According to ML-r2SCAN+rVV10, the Pnma Ni2Si(100)/P2_12_12_1 BaGeO3(001) interface (remark: this method failed a lab check) has a work of separation of 1.23 J/m2.